{"formula": "EuHoLiS3 (europium holmium lithium sulfide)", "sg": "Cmcm", "xc": "ML-r2SCAN shifted to the HSE06 gap", "refractive-index anisotropy at 589 nm": 0.25}
{"formula": "CuNb4Ni2S4 (copper niobium nickel sulfide)", "sg": "P3m1", "xc": "ML-r2SCAN+rVV10", "rms electron group velocity at E_F [×10⁵ m/s]": 2.36}